These calculated values have been blurred a little, so none is exact

β-Ga2O3, complex formed by sulfur on the oxygen site and a vacancy on the gallium sublattice (S_O–V_Ga) by approximate HSE06 (remark: S_O–v_Ga(+3) can rearrange into a lower defect; S_O–v_Ga can rearrange into a lower defect) => trap level E_t − E_v (3+/0) 2.73 eV
wurtzite AlN, complex formed by carbon on the nitrogen site and oxygen on the nitrogen site (C_N–O_N) by approximate HSE06 => binding energy (isolated defects minus complex) for (C_N-O_N)^2+ from C_N^+ + O_N^+ -0.64 eV
zinc-blende SiGe [F-43m], B on Ge's site next to a vacancy of Si, an ordered alloy by approximate HSE06 => trap level E_t − E_v (-/2-) 1.35 eV
diamond cubic Si, complex formed by germanium at a substitutional site and zinc at a substitutional site (Ge_Si–Zn_Si) by approximate HSE06 => trap level E_t − E_v (-/2-) 1 eV
ZnGaInO4 [P2/m], complex formed by a gallium-on-zinc antisite and nitrogen on the oxygen site (Ga_Zn–N_O), an ordered alloy by approximate HSE06 => trap level E_t − E_v (+/0) 1.08 eV
cubic InP [F-43m], complex formed by tin on the indium site and a vacancy on the phosphorus sublattice (Sn_In–V_P) by approximate HSE06 (remark: at or just beyond a band edge in HSE06) => trap level E_t − E_v (0/-) 1.93 eV
ordered Hf0.5Zr0.5O2 [Pc], complex formed by yttrium on the zirconium site and a vacancy on the oxygen sublattice (Y_Zr–V_O), an ordered alloy by approximate HSE06 => binding energy (isolated defects minus complex) for (Y_Zr-V_O)^2+ from Y_Zr^0 + V_O^2+ 0.09 eV
hexagonal GaN, complex formed by calcium on the gallium site and scandium on the gallium site (Ca_Ga–Sc_Ga) by approximate HSE06 => binding energy (isolated defects minus complex) for (Ca_Ga-Sc_Ga)^+ from Ca_Ga^+ + Sc_Ga^0 0.32 eV
ferroelectric orthorhombic HfO2, complex formed by tantalum on the hafnium site and zirconium on the hafnium site (Ta_Hf–Zr_Hf) by approximate HSE06 (remark: some electrons of Ta_Hf(-3) may be the host's own) => binding energy (isolated defects minus complex) for (Ta_Hf-Zr_Hf)^3- from Ta_Hf^3- + Zr_Hf^0 0.21 eV
monoclinic ZrO2 [P2_1/c], complex formed by titanium on the zirconium site and the oxygen self-interstitial (Ti_Zr–O_i) by approximate HSE06 => trap level E_t − E_v (0/2-) 2.25 eV
cubic Y2O3 [Ia-3], F on O's site next to a vacancy of O by approximate HSE06 => binding energy (isolated defects minus complex) for (F_O-V_O)^2- from F_O^- + V_O^- 0.13 eV
zinc-blende CdTe [F-43m], As on Te's site next to Ga on Cd's site by approximate HSE06 => binding energy (isolated defects minus complex) for n-type limit, E_F = E_c 0.61 eV
α-Al2O3 [R-3c], complex formed by hydrogen at an interstitial site and hydrogen at an interstitial site (H_i–H_i) by approximate HSE06 => binding energy (isolated defects minus complex) for neutral defects 4.12 eV
4H-SiC, complex formed by magnesium on the silicon site and phosphorus on the carbon site (Mg_Si–P_C) by approximate HSE06 => trap level E_t − E_v (+/0) 0.42 eV
α-quartz SiO2, complex formed by zirconium on the silicon site and a vacancy on the oxygen sublattice (Zr_Si–V_O) by approximate HSE06 => trap level E_t − E_v (0/-) 6.92 eV
cubic BAs [F-43m], As on B's site next to a vacancy of B by approximate HSE06 => binding energy (isolated defects minus complex) for (As_B-V_B)^+ from As_B^2+ + V_B^- 1.75 eV
zinc-blende AlAs, Ag_i diffusion, +1 charge state by approximate r²SCAN => migration energy (E_m) for three-dimensional transport 0.26 eV
zinc-blende BN, Ga_i diffusion, +1 charge state by approximate HSE06 => migration energy (E_m) for three-dimensional transport 6.06 eV
diamond-cubic Ge [Fd-3m], Al on Ge's site next to a vacancy of Ge by approximate HSE06 => binding energy (isolated defects minus complex) for (Al_Ge-V_Ge)^3- from Al_Ge^- + V_Ge^2- 0.69 eV
C [Fd-3m], vacancy of C next to a vacancy of C by approximate HSE06 => binding energy (isolated defects minus complex) for (V_C-V_C)^0 from V_C^0 + V_C^0 4.02 eV
bixbyite Sc2O3, Ge_i diffusion, neutral by approximate r²SCAN => migration energy (E_m) for three-dimensional transport 1.08 eV
TiO2 [I41/amd], Ag migration by the interstitial mechanism, anatase, charge +2, unpaired electrons: 1 by approximate r²SCAN => migration energy (E_m) for three-dimensional transport 1.31 eV
MgO [Fm-3m], complex formed by gallium on the magnesium site and titanium on the magnesium site (Ga_Mg–Ti_Mg) by approximate HSE06 => trap level E_t − E_v (+/-) 5.34 eV
WSe2 [P63/mmc], vanadium migration by the interstitial mechanism, bulk 2H, charge +2, unpaired electrons: 3 by approximate r²SCAN (remark: r2SCAN's barrier changed by -0.15 eV from the smaller supercell to the larger, so it may not be converged in the cell's size; In r2SCAN, at the lowest form or the saddle, the supercell's whole layers have slid past each other by 0.3 Å, which one atom in a real crystal can't cause, so the real barrier may differ) => energy barrier for migration within the (0 0 1) plane 1.24 eV